Estimates, from a fitted model

For each compound: ML-estimated static dielectric constant; ML-estimated enthalpy of formation [eV/atom]
Sr3Ca2Sb4O15 = 15 -2.50
neodymium lanthanum oxide NdLaO3 = 29 -3.74
Cd3Cr2Si3O12 = 10 -2.46
zinc tantalum oxide Zn4Ta2O9 (P-3c1) = 15 -2.42
gallium vanadium oxide GaVO4 = 11 -2.29
Sr3Ni3Sb4O16 = 11 -2.02
chromium indium chloride CrInCl6 = 5.8 -1.38
Ag3SNbO3 = 9 -1.19
Ag6Te4Mo3O20 = 14 -1.21
zinc chromium oxide ZnCrO4 = 9 -1.72
cesium rubidium cadmium sulfide Cs5.95Rb0.05CdS4 = 8 -1.25
Sr0.2Ba1.8YbVCe0.018O6.04 = 21 -3.35
strontium zinc ruthenium oxide Sr2ZnRu2O7 = 20 -2.02
Sr2MgGe2S7 = 9 -1.37
beryllium zinc oxide Be0.68Zn0.32O = 8 -2.70
CsP3ICl15 = 4.6 -0.89
ZnSi2(BO4)2 = 6.1 -2.79
Pr6Ni4O13 = 23 -2.79
tin zirconium oxide Sn0.6Zr0.4O2 = 17 -2.71
NdSClO3 (Pnma) = 10 -2.47
calcium samarium tantalum oxide Ca2SmTaO6 = 27 -3.48
Ti0.99La0.01O2 = 56 -3.27
Sr1.97Ca0.03ZnSi2O7 = 8 -3.14
copper iodide CuI2 = 7.9 -0.23